Crystal  Symmetry  Method  Hydrostatic bulk modulus [GPa]
Sn3SbAsSe6  R-3m  ML-r2SCAN+rVV10  38
Pt15Sc3Mg2Na  No. 74  ML-r2SCAN  186
CuS4O13  No. 15  ML-r2SCAN  16
Cs2NiTeS2  P21/m  ML-r2SCAN  20
Cu3SnS3  No. 162  ML-r2SCAN  66
ZrLu2O5  No. 119  ML-r2SCAN+rVV10  146
Be4ZnO5  No. 38  ML-r2SCAN  211
Zn6CrTi5O18  P3m1  ML-r2SCAN  182
PtNiF6  No. 163  ML-r2SCAN+U  66
NaCoSO4Au  No. 2  ML-r2SCAN+U  46
Ti2NbO6  P-31m  ML-r2SCAN+U  244
Ir2NbSn  P4/mmm  ML-r2SCAN  241
La4Mg3CoO16  Pmc21  ML-r2SCAN  111
CdBa2F6  No. 11  ML-r2SCAN  54
cadmium metatantalate (CdTa2O6)  No. 62  ML-r2SCAN  149
Ru7Si  No. 139  ML-r2SCAN  309